{"compound": "LaSm2O", "space_group": "Pnma", "method": "ML-r2SCAN meta-GGA", "remark": "4f levels left out", "estimated VBM–CBM gap [eV]": 0.00}
{"compound": "YSn7", "space_group": "Fm-3m", "method": "ML-r2SCAN meta-GGA", "estimated VBM–CBM gap [eV]": 0.00}